Estimated by a model fitted to DFT

{"formula": "α-quartz SiO2", "case": "F_i defect with K on the Si sublattice as its nearest neighbour", "xc": "ML-predicted HSE06", "binding energy (positive if they attract) (K_Si(-1) + F_i(-1) → K_Si–F_i(-2)) [eV]": 1.39}